Estimates for ideal, clean interfaces

Fm-3m ScS(100) on F-43m GaAs(110)
functional: surrogate r2SCAN+rVV10
remark: this method failed a lab check: work of separation
work of separation W_sep: 0.71 J/m²

P63/mcm Nb5N6(0001) on Pm-3m MgAu(110)
functional: surrogate r2SCAN+rVV10
work of separation W_sep: 2.04 J/m²

Fe(110)–NbO(110) (niobium monoxide type) interface
functional: surrogate r2SCAN+rVV10
remark: this method has passed no lab check, and failed one on pairs that react
work of separation W_sep: 3.51 J/m²

KPrO2(10-14) on a CaMnO3(010) substrate
functional: surrogate r2SCAN+rVV10
work of separation W_sep: 2.27 J/m²

Fm-3m ZrN(100) on P63/mmc Zr2InN(0001)
functional: surrogate r2SCAN+rVV10
work of separation W_sep: 2.43 J/m²

Ca(111)–NaF(001) (rock salt type) interface
functional: surrogate r2SCAN+rVV10
remark: this method failed a lab check: a work of adhesion's change between two substrates
work of separation W_sep: 0.36 J/m²

CuS2(110) on a HfSi2(021) substrate
functional: surrogate r2SCAN+rVV10
work of separation W_sep: 2.14 J/m²

CoAl2O4(100) on a SrHfO3(010) substrate
functional: surrogate r2SCAN+rVV10
work of separation W_sep: 2.37 J/m²

Fd-3m YIr2(111) on Fm-3m InTe(100)
functional: surrogate r2SCAN+rVV10
work of separation W_sep: 2.55 J/m²

Im-3m K(100) on Pm-3m AuZn(110)
functional: surrogate r2SCAN+rVV10
work of separation W_sep: 1.08 J/m²

TiAl3(001) on a SrSnO3(010) substrate
functional: surrogate r2SCAN+rVV10
remark: this method failed a lab check: work of separation
work of separation W_sep: 2.96 J/m²

Sr3As4(010) on a PtS(110) substrate
functional: surrogate r2SCAN+rVV10
work of separation W_sep: 1.56 J/m²

P-421m AgYTe2(001) on R-3c IrF3(10-14)
functional: surrogate r2SCAN+rVV10
work of separation W_sep: 2.23 J/m²

Cu2MgSiSe4(010) on a ZrMo2O8(20-1) substrate
functional: surrogate r2SCAN+rVV10
work of separation W_sep: 0.61 J/m²

InBi(001) on a ZrW2(100) substrate
functional: surrogate r2SCAN+rVV10
work of separation W_sep: 2.79 J/m²

Ir(111) on a SnNb2O6(100) substrate
functional: surrogate r2SCAN+rVV10
remark: this method failed a lab check: work of separation
work of separation W_sep: 1.42 J/m²